Machine-learning estimates, not calculations

- AlN, Cl_N–Zr_Al complex: estimated HSE06 complex binding energy for p-type limit, EF = Ev (energy cost of separating the pair) -1.13 eV
- m-HfO2, Be_Hf–O_i complex: ML-HSE06 complex binding energy for Fermi level at the host's own trapped hole's level (energy cost of separating the pair) 0.51 eV
- ZnSe, H_i–Ni_i complex: ML-HSE06 complex binding energy for H_i⁺ + Ni_i⁰ -> (H_i–Ni_i)⁺ (energy cost of separating the pair) 0.37 eV
- cubic BN, O_N–Li_i complex: estimated HSE06 (remark: shallow levels aren't counted) E(2+/+) - E_VBM 3.62 eV
- rutile GeO2, Sr_i migration, doubly positive: ML-predicted HSE06 migration barrier 0.7 eV
- theta-Al2O3, In_Al–H_i complex: ML-HSE06 (remark: shallow levels aren't counted) E(+/-) - E_VBM 4.21 eV
- zinc-blende GaAs in F-43m, Fe on Ga's site next to Si on As's site: ML-predicted HSE06 (remark: shallow levels aren't counted) E_CBM - E(-/2-) 0.28 eV
- SiC in F-43m, Mn migration by the vacancy mechanism, 3C, on Si's site, paired with a vacancy of Si, charge 0: ML-estimated r²SCAN migration barrier 4.72 eV
- bixbyite In2O3 in Ia-3, O_In–Y_In complex: ML-estimated HSE06 complex binding energy for O_In²⁺ + Y_In⁰ -> (O_In–Y_In)²⁺ (energy cost of separating the pair) 0.55 eV
- ordered Hf0.5Zr0.5O2 in Pc, Ti_Hf–C_i complex, long-range-ordered alloy: surrogate HSE06 (remark: shallow levels aren't counted) E(4+/2+) - E_VBM 3.02 eV
- YOF in R-3m, Cr migration by the interstitial mechanism, rhombohedral, charge 0: surrogate r²SCAN migration barrier 1.88 eV
- garnet Y3Al5O12, Zr_i migration, doubly positive: ML-estimated r²SCAN migration barrier 1.33 eV